# Learned estimates of DFT results for materials that may not exist

ML-r2SCAN+rVV10 with HSE06 band edges run on Al₄GaSb₅ in Imm2, Ni_Ga (remark: further charges may be stable) finished: trap level Et − Ev (0/−) = 0.36 eV
ML-DD-RSH-CAM run on Ba₃P₂Se₈ in P2₁/c, H_Se (remark: further charges may be stable) finished: trap level Et − Ev (0/−) = 1.51 eV
ML-r2SCAN+rVV10 run on MoLiO₃F in C2/m finished: bulk elastic modulus = 47.6 GPa
ML-r2SCAN+rVV10 run on Ti-Zn-O glass (cation ratio Ti:Zn = 67:33) (remark: a learned potential made the glass) finished: density = 4.40 g/cc
ML-RPBE run on (101̄0) Au₆Hg₂Ag₆In₉Sc₉ surface in P6̄2m finished: adsorption energy of atomic oxygen at the GGA-RPBE level = -2.13 eV
ML-r2SCAN+rVV10 run on As-Ge-Ba glass (39 at.% Ge and 4 at.% Ba, balance As) (remark: a learned potential made the glass) finished: ΔE_form = -0.01 eV per atom
ML-DFT-r2SCAN run on (001) In₄CdSb₄Se surface in Cm finished: surface formation energy = 0.45 J m⁻²
ML-r2SCAN+rVV10 run on Pb(111) on NiSi2(110) (fluorite structure) (remark: this method failed a lab check) finished: work of separation W_sep = 1.15 J m⁻²